Estimates for ideal, clean interfaces

rhombohedral PdCoO₂(01-12) with a cubic YAg(111) overlayer by surrogate r2SCAN+rVV10 => W_sep 3.01 J/m^2
hexagonal Ho(10-11) with a cubic Nb(111) overlayer by surrogate r2SCAN+rVV10 => W_sep 3.29 J/m^2
Y(0001)/Nb₂O₅(110) (B-type pentoxide structure) interface by surrogate r2SCAN+rVV10 (remark: this method failed a lab check: a work of adhesion's change between two substrates) => W_sep 3.59 J/m^2
trigonal SiTe₂(01-11) with a tetragonal FePt(101) overlayer by surrogate r2SCAN+rVV10 => W_sep 1.96 J/m^2
cubic GaSb(110) with a cubic AlP(110) overlayer by surrogate r2SCAN+rVV10 => W_sep 0.74 J/m^2
Ru(0001)/Ca-terminated CaZrO₃(010) (orthorhombic perovskite structure) interface by surrogate r2SCAN+rVV10 (remark: this method failed a lab check: a work of adhesion's change between two substrates) => W_sep 1.23 J/m^2
cubic Nb₃Te(110) with a tetragonal TaAs(103) overlayer by surrogate r2SCAN+rVV10 => W_sep 3.54 J/m^2
monoclinic As₂Te₃(201) with a hexagonal WC(10-10) overlayer by surrogate r2SCAN+rVV10 (remark: this method failed a lab check: work of separation) => W_sep 0.73 J/m^2
Fm-3m Ir2P(111) on Fm-3m K2Se(111) by surrogate r2SCAN+rVV10 (remark: this method failed a lab check: work of separation) => W_sep 0.6 J/m^2
I4/m Zr5Te4(110) on Fm-3m HoS(100) by surrogate r2SCAN+rVV10 => W_sep 1.04 J/m^2
Pm-3n V3Ge(100) on I4/mcm Mo5Si3(100) by surrogate r2SCAN+rVV10 => W_sep 4.58 J/m^2
cubic BaSnO₃(110) with a cubic ScAl₃(100) overlayer by surrogate r2SCAN+rVV10 (remark: this method failed a lab check: work of separation) => W_sep 2.48 J/m^2
orthorhombic Y₃Ge₄(001) with a rhombohedral Pt₃Te₄(0001) overlayer by surrogate r2SCAN+rVV10 => W_sep 1.12 J/m^2
hexagonal ZrB₂(10-11) with an orthorhombic NiB(010) overlayer by surrogate r2SCAN+rVV10 => W_sep 3.27 J/m^2
cubic SrHg(100) with an orthorhombic Nb₂C(100) overlayer by surrogate r2SCAN+rVV10 => W_sep 2.21 J/m^2
cubic TiIr₃(111) with a cubic Au(111) overlayer by surrogate r2SCAN+rVV10 => W_sep 3.37 J/m^2
cubic YPt₂(110) with a monoclinic NbSb₂(20-1) overlayer by surrogate r2SCAN+rVV10 => W_sep 2.41 J/m^2
Pd(001) on TiB(101) (FeB structure) by surrogate r2SCAN+rVV10 (remark: this method has passed no lab check, and failed one on pairs that react) => W_sep 4.51 J/m^2
orthorhombic BaI₂(101) with a cubic Cr(100) overlayer by surrogate r2SCAN+rVV10 (remark: this method failed a lab check: work of separation) => W_sep 0.44 J/m^2
monoclinic BiVO₄(11-1) with a cubic HoRh(110) overlayer by surrogate r2SCAN+rVV10 (remark: this method failed a lab check: work of separation) => W_sep 2.48 J/m^2
R-3m PtTe(0001) on R-3m KDyS2(0001) by surrogate r2SCAN+rVV10 (remark: this method failed a lab check: work of separation) => W_sep 0.35 J/m^2
Ce(001) on V-ended SrVO3(001) (cubic perovskite structure) by surrogate r2SCAN+rVV10 (remark: this method has passed no lab check, and failed one on pairs that react) => W_sep 3.12 J/m^2
cubic K₂S(111) with a hexagonal Ti₂GaC(0001) overlayer by surrogate r2SCAN+rVV10 (remark: this method failed a lab check: work of separation) => W_sep 0.42 J/m^2
orthorhombic Y₃Ge₄(001) with an orthorhombic PtGe(001) overlayer by surrogate r2SCAN+rVV10 => W_sep 2.04 J/m^2
Fm-3m PrH2(110) on F-43m GaAs(100) by surrogate r2SCAN+rVV10 (remark: this method failed a lab check: work of separation) => W_sep 1.63 J/m^2
tetragonal Cu₂ZnSnS₄(001) with an orthorhombic Ir₂Si(010) overlayer by surrogate r2SCAN+rVV10 (remark: this method failed a lab check: work of separation) => W_sep 1.76 J/m^2
hexagonal TlInS₂(0001) with a tetragonal TaAs(001) overlayer by surrogate r2SCAN+rVV10 (remark: this method failed a lab check: work of separation) => W_sep 0.86 J/m^2
cubic MgSe₂(110) with a cubic Na₃OCl(110) overlayer by surrogate r2SCAN+rVV10 => W_sep 0.95 J/m^2
Pm-3m YZn(110) on P4/mmm MnIr(110) by surrogate r2SCAN+rVV10 => W_sep 3.58 J/m^2
cubic Rb₂Se(110) with a hexagonal Hf₅Si₃(10-11) overlayer by surrogate r2SCAN+rVV10 (remark: this method failed a lab check: work of separation) => W_sep 1.01 J/m^2
hexagonal Ti(0001) with a cubic HoTl(100) overlayer by surrogate r2SCAN+rVV10 => W_sep 3.2 J/m^2
cubic DyH₂(111) with a cubic CoSi(100) overlayer by surrogate r2SCAN+rVV10 => W_sep 2.47 J/m^2